Estimates, from a fitted model

# ML-estimated Debye temperature θ_D [kelvin]; ML-estimated highest optical phonon frequency [cm⁻¹]; ML-estimated thermal conductivity k [W/(m K)]; ML-estimated rigidity [GPa]
lanthanum cobalt boride (LaCo₃B₂): 560, 577, 27.3, 100
lithium cadmium antimonide (LiCdSb): 240, 231, 3.12, 24
strontium rhodium iodide (SrRh₂I₂): 160, 210, 8.2, 17
palladium gold oxide (Pd₀.₈Au₀.₂O₂): 340, 686, 9.8, 51
SbIrSe: 310, 254, 8.2, 80
intermetallic IrGa₅: 290, 275, 6.4, 50
cobalt copper rhenium oxide (CoCu₂ReO₆): 280, 862, 2.13, 28
nickel oxide (Ni₃O₄): 520, 622, 10.2, 74
HfNiAs: 310, 274, 7.2, 70
cesium potassium chloride (Cs₀.₉₉K₀.₀₁Cl): 170, 107, 0.85, 9
intermetallic Ag₂W: 260, 205, 33.4, 59
Li₀.₁₅Al₀.₁₅Cd₀.₆₇₉Co₀.₀₂₁B₂: 610, 1012, 19.3, 100
CeGe₂Ir₃: 310, 279, 16.9, 90
KRu2O4: 340, 708, 3.69, 38
intermetallic La₅Co₂: 150, 161, 0.79, 12
CaAs₂Ru₂: 310, 292, 21.3, 54
bismuth telluride (BiTe₂) [I4₁/a, no. 88]: 150, 146, 1.41, 15
intermetallic TaGaRu₂: 410, 238, 7.3, 140
Au0.43Ni0.57: 260, 245, 49.3, 50
BaAsO: 230, 583, 1.84, 25
praseodymium iridium silicide (PrIr₂Si₂): 340, 429, 21.8, 100
lithium tantalum niobium sulfide (Li₀.₃Ta₀.₉₄Nb₀.₀₆S₂): 260, 451, 3.03, 41
Mo0.89Re0.11 [Im-3m]: 440, 271, 70, 130
intermetallic PtIrSn₂ [P3̄m1, no. 164]: 230, 200, 39.7, 55
BaAg2SiSe4: 180, 407, 0.469, 16
intermetallic Fe₀.₈Mn₀.₂: 440, 295, 27.9, 80
intermetallic BaGaSn: 230, 199, 5.8, 28
barium antimonide (BaSb): 180, 152, 1.44, 17
intermetallic Rh₂W: 420, 239, 33.8, 160
Pd2Tm5Sn9: 230, 199, 10.3, 37
Ir2CO6: 390, 1444, 18.3, 68
cerium osmium sulfide (Ce₂₅Os₄₉S₃₃): 240, 375, 3.22, 60